Machine-learning estimates, not calculations

Calculations on the P_O-W_Hf complex in monoclinic HfO2 with ML-predicted HSE06 (remark: shallow levels aren't counted) yield a thermodynamic +7/+5 level above the valence band of 1.52 eV.